| compound | symmetry | system | theory | remark | result |
|---|---|---|---|---|---|
| Ba6Mg3Hg2TeI20 | P-62m, #189 | - | ML-r²SCAN+rVV10 | without LO-TO splitting | maximum zone-center phonon frequency (no LO-TO splitting) 246 1/cm |
| ZrPd6Pt2 | P42/mnm, #136 | (211) facet | ML-RPBE | - | RPBE ΔE_ads(*N) 0.3 eV |
| UZr2C3 | Fddd, #70 | Va_{Zr}⁰ center, at the Zr-rich extreme | ML-r²SCAN | - | ΔE_f 5.9 eV |
| In48Ta48Si4 amorphous alloy | - | - | ML-r²SCAN | a learned potential made the glass | ΔE_f 0.2 eV/atom |
| MgY6N4 | C2/m | (101) surface | ML-RPBE | - | RPBE ΔE_ads(*O) -3.3 eV |
| Ca2VO4F | C2/c | - | ML-r²SCAN | - | incompressibility 81 GPa |
| a-ZrO2 with a BiRu overlayer | - | - | ML-r²SCAN | a learned potential made the glass; this method failed a lab check | effective gate work function φ_m,eff 4.3 eV |
| Ga2FeSi2As5Os4 | P4/mmm, #123 | - | ML-r²SCAN | - | shear modulus 114 GPa |